| Compound | Space group | Method | Estimated energy band gap [eV] |
|---|---|---|---|
| niobium rhodium telluride Nb4Rh17Te4 | Cm | ML-r2SCAN | 0.0 |